Crystal  Symmetry  System  Functional  Remark  Acceptor ionization energy (0/-1) [eV]
Al2CaF16PbTl2Zn2  I-4  fluorine self-interstitial (F_i)  ML-r2SCAN with HSE06 band edges  further charges may be stable  1.49
AsMo2SSe2  P3m1  missing sulfur atom (v_S)  ML-DD-RSH-CAM  further charges may be stable  0.68
Ga2Sn3Ge4Se12  I-4  Se on Sn's site  ML-DD-RSH-CAM  further charges may be stable  0.74
As3Ge2Si  C2/m  nitrogen at the arsenic position (N_As)  ML-HSE06  further charges may be stable  1.00
BeIn2MgSb6Sn  C2/c  cobalt at the magnesium position (Co_Mg)  ML-r2SCAN+rVV10 with HSE06 band edges  further charges may be stable  0.41
GeO4Sn  Cmmm  nitrogen at the oxygen position (N_O)  ML-HSE06  further charges may be stable  2.27
OsTeO3F  P21  Os vacancy  ML-HSE06  further charges may be stable  0.76
GeO4Pd  C2/m  indium at the germanium position (In_Ge)  ML-HSE06  further charges may be stable  0.92
MgO5SiSn  Pnnm  tin self-interstitial (Sn_i)  ML-r2SCAN with HSE06 band edges  further charges may be stable  4.49
strontium magnesium titanium nitride SrMg3TiN4  I41/a  holmium at the strontium position (Ho_Sr)  ML-HSE06  further charges may be stable; 4f levels left out  3.43
CeY3S6  P21/m  S vacancy  ML-r2SCAN with HSE06 band edges  further charges may be stable  1.92
copper yttrium telluride CuYTe3  Pnma  copper self-interstitial (Cu_i)  ML-r2SCAN with HSE06 band edges  further charges may be stable  0.72